Learned estimates of DFT results (not first-principles results)

Ca2Cu3Nb4Si2 (Cmmm) | ML-r²SCAN | √⟨v_F²⟩: 3.6 ×10⁵ m/s
Sc4Zr2Si3C3 (C2/c) | ML-r²SCAN | √⟨v_F²⟩: 4.1 ×10⁵ m/s
Ga5Bi3PdRh (P4/mmm) | ML-r²SCAN | √⟨v_F²⟩: 8 ×10⁵ m/s
Mn13Fe4As4P6 (Amm2) | ML-r²SCAN | √⟨v_F²⟩: 2.2 ×10⁵ m/s